Machine-learning estimates, not calculations

Crystal, Method, Remark, Ideal work of separation [J/m²]
I4/mmm ZrAl3(001) on Fm-3m PaAs(100), estimated r²SCAN+rVV10, -, 2.33
AuZn (111) covered by fcc Co (110), estimated r²SCAN+rVV10, -, 3.4
Cd (10-10) covered by Pt3Si (110), estimated r²SCAN+rVV10, -, 2.46
In6S7 (100) covered by HfGe2 (021), estimated r²SCAN+rVV10, this method failed a lab check: work of separation, 1.42